ML estimates for real and hypothetical materials

1. Ba2IrTaO6(31-1) slab (No. 12): ML-r2SCAN meta-GGA surface energy 1.39 J/m²
2. SnO (stannous oxide) (No. 15), (111) slab, from the bulk band edges: ML-r²SCAN+U ionization energy 4.96 eV
3. Na9Ta3Cr2N12 (No. 146): ML-r2SCAN meta-GGA formation energy -0.72 eV per atom
4. RbNaSnPbF6 (No. 19): ML-r²SCAN+rVV10 hole mass 3.6 m_e
5. Sc5Ga2O2(011) slab (No. 74): ML-r2SCAN meta-GGA surface energy 1.21 J/m²
6. K2Li3GaO4 (No. 14): ML-r2SCAN meta-GGA electronic permittivity by r2SCAN 2.84
7. YInS3 (No. 148): ML-r²SCANh formation energy -1.56 eV per atom
8. Ta2Nb2Si3GeN12 (Cm): ML-r2SCAN meta-GGA electron effective mass 0.74 electron masses
9. Sm6In2Bi6Te3S18 (No. 7), Bi_Te + Te_Bi antisite pair, charge: 0: ML-r²SCAN+rVV10 energy to exchange two nearby atoms 1.27 eV
10. RaMgSiS4 (No. 40): ML-r²SCAN+rVV10 bulk modulus 36.0 GPa
11. Ca2Y6Ge4Mo3Rh6 (I4/mmm): ML-r2SCAN meta-GGA plasma frequency 2.47 eV
12. NiSb2/F-terminated diamond(100) Schottky contact: ML-r²SCAN with HSE06 band edges (remark: this method failed a lab check) electron barrier 1.59 eV
13. La4P2Se3 (No. 15), Se on the P site (SeP): ML-r²SCAN+rVV10 with HSE06 band edges (remark: further charges may be stable) transition level above valence band (+1/0) 1.27 eV
14. glassy S0.3Se0.29Ge0.22P0.19: ML-r²SCAN with HSE06's shift (remark: a learned potential made the glass; this method failed a lab check) estimated Tauc gap 1.80 eV
15. Au2Rh3PtAs4 (No. 115): ML-r2SCAN meta-GGA estimated band gap 0.00 eV
16. AuSn4P2(100) slab (No. 12): ML-r²SCAN+rVV10 surface energy 0.58 J/m²
17. Ca2Se3InZn4 (No. 115): ML-r2SCAN meta-GGA plasma frequency 3.88 eV
18. Sn(100) deposited on La-terminated La2SiO5(010): ML-r²SCAN+rVV10 (remark: this method failed a lab check) work of separation 0.60 J/m²
19. AgAuS (C2/m): ML-r2SCAN meta-GGA (remark: without LO-TO splitting) highest zone-center phonon 347 cm⁻¹
20. ordered Sr0.5Ca0.5Mg3AlIn (No. 38): ML-r2SCAN meta-GGA formation energy -0.20 eV per atom
21. glassy Si0.72B0.15Zr0.13O1.93: ML-r²SCAN+rVV10 (remark: a learned potential made the glass) Young's modulus 58 GPa
22. cubic PrH2(111) on 3C-Ag(111), lattice match 3: ML-r²SCAN+rVV10 (remark: this method failed a lab check) work of separation 1.55 J/m²
23. Sn2ZnSb3 (No. 115): ML-r2SCAN meta-GGA bulk modulus 44.7 GPa
24. TlAgMnTe2 (No. 119): ML-r²SCAN+rVV10 estimated band gap 1.12 eV
25. monoclinic C2H7CuNO6P2 (P21/c, no. 14), H-site Mn: ML-r²SCAN with HSE06 band edges (remark: further charges may be stable) transition level above valence band (+1/0) 2.51 eV
26. ordered In0.75Al0.25Sb(100) slab (No. 215): ML-r²SCAN+rVV10 ionization energy 4.69 eV
27. ScTi6TaN8(111) slab (No. 225): ML-r2SCAN meta-GGA work function 3.79 eV
28. TeO3 (tellurium trioxide) (No. 43): ML-r2SCAN meta-GGA shear modulus 57 GPa
29. LaGaO3/K0.5Na0.5Ta0.75Sb0.25O3 on KTaO3(001): an ML model of a dielectric-dependent hybrid + spin-orbit coupling (remark: this method failed a lab check) electron barrier from the first layer into the second -1.55 eV
30. Ga5Sb2 (No. 166), Sb_Ga + Ga_Sb antisite pair, charge: 0: ML-r2SCAN meta-GGA energy to exchange two nearby atoms 0.57 eV
31. melt-quenched amorphous Ni0.84P0.16: ML-r2SCAN meta-GGA (remark: a learned potential made the glass) formation energy -0.16 eV/atom
32. Al5P3Se3 (No. 25), Al-site Mg (MgAl): ML-DD-RSH-CAM (remark: further charges may be stable) transition level above valence band (+1/0) 0.25 eV